Source of all values: a machine-learned model estimating the named method's output, not calculations or measurements. Some random noise has been added.

Note on a complex of F substituting for O and one Li atom in an interstitial position at nearest-neighbour separation in SrTiO3 (I4/mcm) (remark: all defects neutral): pairwise binding energy with estimated HSE06 is 0.5 eV.
For the N interstitial at the interface between Ca and Si(111) (remark: an idealized interface), the dopant segregation energy at the estimated r2SCAN level of theory is -2.59 eV.
In this work, the defect-defect binding energy for Co occupying one Ca site with a single F vacancy as its nearest neighbour in CaF2 (Fm-3m) (remark: all defects neutral) at the estimated HSE06 level is about 0.5 eV.
Next is one Ga atom in place of a host Si atom at the boundary between Si(110) and a film of Gd3Si5 (AlB2 type with ordered vacancies) (remark: an idealized interface), where estimated r2SCAN puts the segregation energy (best interface site versus semiconductor bulk, negative values favour pile-up) at -1.1 eV.
